Values estimated by a neural network for possibly hypothetical materials (not simulated directly).

formula & space group & case & theory & result \\
\hline
Co$_2$SbAl$_5$ & P4/mmm & (112)-oriented surface & ML-r2SCAN meta-GGA & r²SCAN adsorption energy of F -1.73 eV \\
ordered Y$_4$Mg$_{0.5}$Zn$_{2.5}$AlNi$_4$ & R3m & (10-14)-oriented surface & ML-RPBE & hydrogen adsorption energy calculated with the RPBE functional -0.67 eV \\
La4ZrSc3N8 & Amm2 & (110) surface & ML-BEEF-vdW, on RPBE's structures & BEEF-vdW adsorption energy of OH -1.95 eV \\
Sr3AlO & Pm-3m & (100) surface & ML-RPBE & energy of adsorption of CH$_3$ (GGA-RPBE) 0.31 eV \\
RhIrPd & I4mm & (103)-oriented surface & ML-RPBE & nitrogen adsorption energy calculated with the RPBE functional -0.28 eV \\
ZnAl2SiAu4 & Pmn21 & (110) surface & ML-r2SCAN meta-GGA & energy of adsorption of CH$_3$ (r²SCAN meta-GGA) 0.16 eV \\
Rh$_2$Be$_2$Zn & I4/mmm & (103)-oriented surface & an ML model of the study of adsorption in HSE06+D4 (starting from r2SCAN's structures) & HSE06+D4 adsorption energy of hydrogen -0.70 eV \\
AgZnInS$_3$ & Cm & (001)-oriented surface & ML-r2SCAN meta-GGA & r²SCAN adsorption energy of F 0.69 eV \\
MoNiP$_2$ & P6$_3$/mmc & (10-13)-oriented surface & ML-RPBE & oxygen adsorption energy calculated with the RPBE functional -0.34 eV \\
PaVO$_5$ & Pnma & (100)-oriented surface & an ML model of the study of adsorption in HSE06 (starting from r2SCAN's structures) & OH adsorption energy (HSE06) 2.19 eV \\
YNi$_6$Ge$_4$ & P-6m2 & (20-21)-oriented surface & ML-RPBE & energy of adsorption of CH$_3$ (GGA-RPBE) 0.52 eV \\
MoGePd & C2/m & (20-1)-oriented surface & an ML model of the study of adsorption in HSE06 (starting from r2SCAN's structures) & hybrid-DFT (HSE06) adsorption energy for *N 0.05 eV \\
Ni$_4$PbO$_6$ & Pmma & (001)-oriented surface & an ML model of the study of adsorption in HSE06 (starting from r2SCAN's structures) & CO adsorption energy (HSE06) -0.57 eV \\
Ge$_3$Pt$_{20}$Si$_6$ & Fm-3m & (111)-oriented surface & ML-r2SCAN meta-GGA & r²SCAN adsorption energy of H -0.52 eV \\
Cu9Ge & Pm & (100) surface & ML-r2SCAN meta-GGA & r²SCAN adsorption energy of H -0.29 eV \\
Ag$_3$Ga$_2$IrO$_6$ & C2/m & (13-1)-oriented surface & ML-RPBE & hydrogen adsorption energy calculated with the RPBE functional -0.60 eV \\